Surrogate-model predictions

alpha-quartz silica (space group P3221), complex of interstitial lithium and a phosphorus dopant on an oxygen site (Li_{i}–P_{O}) | estimated HSE06 hybrid DFT (remark: shallow levels aren't counted) | transition level above valence band (+1/0): 2.83 eV